Output of a DFT surrogate for possibly hypothetical materials (not calculations)

[ML-HSE06] BaZn2(AsO4)2(11-1) slab (space group C2/c), from the bulk band edges: electron affinity = 3.15 eV